For comparison, MgSiS3 has an ML-estimated band gap of 5.41 eV. Sb0.8As0.2Br3 is known to have a room-temperature ML-estimated energy gap of 2.79 eV. In what follows, the ML-estimated band gap energy of NbS2.97Se0.03 is taken as 0.95 electron volts. Figure 3. Structure of Na0.5Ge0.5Si0.5Pb1.75S4, whose ML-estimated band-gap energy is 2.49 eV. One useful number: Tl4HgSe2I13 has an ML-estimated band gap energy of 1.34 electron-volts. The ML-estimated band gap energy of PbBr0.4Cl3.6 is close to 2.98 eV.